Machine-learning estimates, not calculations

{"compound": "S1 Zn1", "space_group": "No. 216", "system": "Ge_i diffusion, zinc-blende, neutral charge state", "method": "ML-estimated DFT (r2SCAN)", "migration barrier [eV]": 0.78}
{"compound": "ordered In0.5Ga0.5As", "space_group": "No. 115", "system": "Li_i diffusion, ordered zinc-blende, 1+ charge state", "method": "ML-estimated DFT (r2SCAN)", "migration barrier [eV]": 0.53}
{"compound": "SiGe", "space_group": "F-43m", "system": "Fe migration by the interstitial mechanism, ordered zinc-blende, charge +2", "method": "surrogate hybrid DFT (HSE06)", "migration barrier [eV]": 0.76}
{"compound": "O2 Zr1", "space_group": "No. 14", "system": "V_O-mediated As_O diffusion, monoclinic, 1- charge state", "method": "ML-estimated DFT (r2SCAN)", "migration barrier [eV]": 2.91}
{"compound": "HfZrO4", "space_group": "Pc", "system": "Ta migration by the interstitial mechanism, ordered ferroelectric, charge +5", "method": "surrogate hybrid DFT (HSE06)", "migration barrier [eV]": 2.57}
{"compound": "N2 O1 Si2", "space_group": "No. 36", "system": "Mn_i diffusion, orthorhombic, 2+ charge state", "method": "ML-predicted DFT (r2SCAN)", "migration barrier [eV]": 0.4}
{"compound": "Ni", "space_group": "No. 225", "system": "V_Ni-mediated O_Ni diffusion, fcc", "method": "estimated DFT (r2SCAN)", "migration barrier [eV]": 0.96}
{"compound": "Si2 Ti1", "space_group": "No. 70", "system": "V_Si-mediated C_Si diffusion, C54", "method": "ML-predicted DFT (r2SCAN)", "migration barrier [eV]": 1.4}
{"compound": "O1 Zn1", "space_group": "No. 186", "system": "Ar_i diffusion, wurtzite, neutral charge state", "method": "surrogate DFT (r2SCAN)", "migration barrier [eV]": 0.78}
{"compound": "CaF2", "space_group": "Fm-3m", "system": "Sb migration by the interstitial mechanism, fluorite-type, charge +5", "method": "ML-hybrid DFT (HSE06)", "migration barrier [eV]": 3.01}
{"compound": "Ge", "space_group": "No. 227", "system": "V_Ge-mediated Lu_Ge diffusion, diamond-cubic, 2- charge state", "method": "ML-estimated DFT (r2SCAN)", "migration barrier [eV]": 1.89}
{"compound": "Te1 Zn1", "space_group": "No. 216", "system": "V_Te-mediated F_Te diffusion, zinc-blende, 3+ charge state", "method": "ML-estimated DFT (r2SCAN)", "migration barrier [eV]": 1.38}
{"compound": "Be1 O1", "space_group": "No. 186", "system": "S_i diffusion, wurtzite, neutral charge state", "method": "ML-predicted DFT (r2SCAN)", "migration barrier [eV]": 1.45}
{"compound": "SiC", "space_group": "F-43m", "system": "I migration by the vacancy mechanism, 3C, on Si's site, paired with a vacancy of Si, charge -1", "method": "ML-hybrid DFT (HSE06)", "migration barrier [eV]": 4.86}
{"compound": "Al2O3", "space_group": "C2/m", "system": "C migration by the interstitial mechanism, θ-phase, charge +2", "method": "surrogate hybrid DFT (HSE06)", "migration barrier [eV]": 1.39}
{"compound": "Ge1 O2", "space_group": "No. 136", "system": "V_O-mediated N_O diffusion, rutile, 1- charge state", "method": "estimated DFT (r2SCAN)", "migration barrier [eV]": 3.65}
{"compound": "Ga1 Sb1", "space_group": "No. 216", "system": "interstitial vanadium diffusion, zinc-blende, 3+ charge state", "method": "ML-DFT (r2SCAN)", "migration barrier [eV]": 1.17}
{"compound": "Mg1 O1", "space_group": "No. 225", "system": "V_Mg-mediated K_Mg diffusion, rock-salt, 3- charge state", "method": "ML-predicted hybrid DFT (HSE06)", "migration barrier [eV]": 2.34}
{"compound": "La2 O3", "space_group": "No. 164", "system": "V_O-mediated As_O diffusion, hexagonal, 1- charge state", "method": "ML-hybrid DFT (HSE06)", "migration barrier [eV]": 2.82}
{"compound": "Ni1 Si2", "space_group": "No. 225", "system": "H_i diffusion, fluorite-type", "method": "ML-predicted DFT (r2SCAN)", "migration barrier [eV]": 0.45}
{"compound": "O2 Si1", "space_group": "No. 154", "system": "Y_i diffusion, α-quartz, 3+ charge state", "method": "surrogate hybrid DFT (HSE06)", "migration barrier [eV]": 0.55}
{"compound": "Ga1 P1", "space_group": "No. 216", "system": "V_P-mediated As_P diffusion, zinc-blende, 3- charge state", "method": "ML-predicted DFT (r2SCAN)", "migration barrier [eV]": 2.92}
{"compound": "Al5 O12 Y3", "space_group": "No. 230", "system": "Zr_i diffusion, garnet, 4+ charge state", "method": "ML-predicted hybrid DFT (HSE06)", "migration barrier [eV]": 1.62}
{"compound": "Al1 N1", "space_group": "No. 186", "system": "Mg_i diffusion, wurtzite, neutral charge state", "method": "ML-predicted DFT (r2SCAN)", "migration barrier [eV]": 1.41}
{"compound": "Sc2O3", "space_group": "Ia-3", "system": "Sb migration by the interstitial mechanism, bixbyite, charge +1", "method": "surrogate DFT (r2SCAN)", "migration barrier [eV]": 1.31}
{"compound": "F3 Y1", "space_group": "No. 62", "system": "V_F-mediated N_F diffusion, orthorhombic, 1+ charge state", "method": "surrogate DFT (r2SCAN)", "migration barrier [eV]": 0.7}
{"compound": "Hf1 O2", "space_group": "No. 14", "system": "V_Hf-mediated Re_Hf diffusion, monoclinic, 1- charge state", "method": "ML-DFT (r2SCAN)", "migration barrier [eV]": 3.57}
{"compound": "Si", "space_group": "No. 227", "system": "Ta_i diffusion, diamond-cubic, 3+ charge state", "method": "estimated DFT (r2SCAN)", "migration barrier [eV]": 1.75}
{"compound": "Cu2 O1", "space_group": "No. 224", "system": "Au_i diffusion, cuprite, 1- charge state", "method": "ML-predicted DFT (r2SCAN)", "migration barrier [eV]": 0.34}
{"compound": "GaN", "space_group": "P63mc", "system": "Pd migration by the interstitial mechanism, wurtzite, charge +3", "method": "ML-estimated hybrid DFT (HSE06)", "migration barrier [eV]": 1.29}
{"compound": "LiTaO3", "space_group": "R3c", "system": "As migration by the interstitial mechanism, rhombohedral, charge +5", "method": "ML-predicted DFT (r2SCAN)", "migration barrier [eV]": 2.91}
{"compound": "N1 Ti1", "space_group": "No. 225", "system": "V_N-mediated Si_N diffusion, rock-salt", "method": "surrogate DFT (r2SCAN)", "migration barrier [eV]": 3.93}